Machine-learning estimates, not calculations

- monoclinic hafnium oxide, Se–H complex (Se_O–Hᵢ): estimated hybrid DFT (HSE06) binding energy (positive if they attract) (Se_O(+6) + H_i(+1) → Se_O–H_i(+7)) -1.01 eV
- In2O3 (space group Ia-3), Na migration by the vacancy mechanism, bixbyite, on In's site, paired with a vacancy of In, charge -5: estimated hybrid DFT (HSE06) migration barrier 1.95 eV
- 4H-silicon carbide (space group P6₃mc), Ti–C complex (Ti_C–Cᵢ): ML-estimated hybrid DFT (HSE06) (remark: shallow levels aren't counted) transition level above valence band (-1/-2) 2.84 eV
- wurtzite gallium nitride (space group P6₃mc), Fe–P complex (Fe_Ga–P_Ga): ML-estimated hybrid DFT (HSE06) (remark: shallow levels aren't counted) transition level above valence band (+2/+1) 1.64 eV
- bixbyite yttrium oxide, Mg–Zn complex (Mg_Y–Zn_Y): estimated hybrid DFT (HSE06) binding energy (positive if they attract) (Mg_Y(0) + Zn_Y(0) → Mg_Y–Zn_Y(0)) 0.95 eV
- wurtzite aluminum nitride (space group P6₃mc), Nb–O complex (Nb_Al–Oᵢ): ML-estimated hybrid DFT (HSE06) binding energy (positive if they attract) (Nb_Al(+1) + O_i(-2) → Nb_Al–O_i(-1)) 2 eV
- C-type scandium oxide, Zr–Cu complex (Zr_Sc–Cuᵢ): ML-predicted hybrid DFT (HSE06) (remark: shallow levels aren't counted) transition level above valence band (+3/+2) 2 eV
- cubic boron arsenide (space group F4̄3m), Nb–Se complex (Nb_B–Se_As): estimated hybrid DFT (HSE06) binding energy (positive if they attract) (Nb_B(+1) + Se_As(+1) → Nb_B–Se_As(+2)) -0.05 eV
- zinc blende gallium arsenide, diffusion of interstitial Fe, triply positive: estimated DFT (r2SCAN) migration barrier 0.86 eV
- CuAu-I ordered GaInAs₂, Re–Zn complex (Re_In–Zn_Ga), compositionally ordered alloy: estimated hybrid DFT (HSE06) (remark: shallow levels aren't counted) transition level above valence band (+1/0) 0.39 eV
- cuprite cuprous oxide, diffusion of interstitial K, singly positive: ML-predicted DFT (r2SCAN) migration barrier 0.27 eV
- rutile tin dioxide, Mg–S complex (Mg_Sn–S_O): estimated hybrid DFT (HSE06) binding energy (positive if they attract) (Mg_Sn(0) + S_O(+2) → Mg_Sn–S_O(+2)) 3.92 eV